Output of a DFT surrogate for real and hypothetical materials (not first-principles results).

[ML-r2SCAN with HSE06 band edges] VIr/Si (110) interface, with segregated Ba (remark: this method failed a lab check): Schottky barrier height for electrons = 0.5 eV
[ML-r2SCAN with HSE06 band edges] CoGa3/c-BN (001) interface (remark: this method failed a lab check): Schottky barrier height for electrons = 3.2 eV
[ML-r2SCAN with HSE06 band edges] LaCo5/AlGaN2 (0001) interface (remark: this method failed a lab check): Schottky barrier height for electrons = 1.3 eV
[ML-r2SCAN with HSE06 band edges] Ir on AlN(0001) (remark: this method failed a lab check): Schottky barrier height for electrons = 3.5 eV